Estimated by a model fitted to DFT

beta-Ga2O3, nearest-neighbour configuration of Te at a site normally held by O and Si on the Ga sublattice / ML-estimated HSE06 (remark: shallow levels aren't counted) / +3/+1 level, VBM-referenced: 1.2 eV
HfZrO4 (Pc), Ge on Zr's site next to Ti on Hf's site, an ordered alloy / estimated HSE06 (remark: shallow levels aren't counted) / location of ε(-3/-4) above the valence band edge: 5.35 eV
hexagonal La2O3, Zr substituting for La next to a Ni_i interstitial / ML-estimated HSE06 (remark: shallow levels aren't counted) / +1/-1 level relative to the VBM: 4.69 eV
monoclinic ZrO2, nearest-neighbor pair of a Co atom at an interstitial site and Mg on the Zr site / ML-estimated HSE06 (remark: shallow levels aren't counted) / transition level above valence band (-1/-2): 4.35 eV
c-BN, 1NN complex of the W_B substitutional defect with an interstitial O atom / ML-predicted HSE06 (remark: shallow levels aren't counted) / transition level for +2/+1 relative to the VBM: 1.53 eV
hexagonal GeO2, Ga substituting for Ge immediately neighbouring Li at a site normally held by Ge / estimated HSE06 (remark: shallow levels aren't counted) / -1/-2 thermodynamic level (from VBM): 2.73 eV
CaF2 (Fm-3m), vanadium interstitial next to sodium on the calcium site / estimated HSE (remark: shallow levels aren't counted) / transition level above valence band (0/-1): 8.04 eV
silicon, Pd replacing a Si atom beside substitutional O on the Si sublattice / ML-HSE06 (remark: shallow levels aren't counted) / 0/-1 thermodynamic level (from VBM): 0.9 eV
wurtzite AlN (P63mc), Y on the Al site beside Mn on the Al site / ML-predicted HSE06 (remark: shallow levels aren't counted) / transition level above valence band (0/-1): 2.44 eV
alpha-Al2O3, defect pair of interstitial copper and interstitial vanadium / ML-estimated HSE06 hybrid DFT (remark: shallow levels aren't counted) / E(-/2-) - E_VBM: 7.81 eV
orthorhombic Si2N2O, Be on Si's site next to N on O's site / ML-predicted HSE06 (remark: shallow levels aren't counted) / energy of the -1/-2 transition above the valence band top: 2.83 eV
tungstenite (WS2) (P63/mmc), interstitial nitrogen beside a Co_i interstitial / ML-estimated HSE06 (remark: shallow levels aren't counted) / energy of the +1/0 transition above the valence band top: 0.19 eV
cuprite Cu2O, N_O-Te_O complex / surrogate HSE06 (remark: shallow levels aren't counted) / (+2/+1) level measured from the valence band maximum: 0.18 eV
4H-SiC, Ru_Si-Y_Si complex / ML-HSE06 (remark: shallow levels aren't counted) / transition level for 0/-1 relative to the VBM: 2.05 eV
monoclinic HfO2, Si occupying one O site with the Y_Hf substitutional defect as its nearest neighbour / surrogate HSE06 (remark: shallow levels aren't counted) / ε(0/-1) − E_V: 3.2 eV
β-Si3N4 (P63/m), C on N's site next to Re on Si's site / ML-HSE06 (remark: shallow levels aren't counted) / transition level for -1/-2 relative to the VBM: 4.98 eV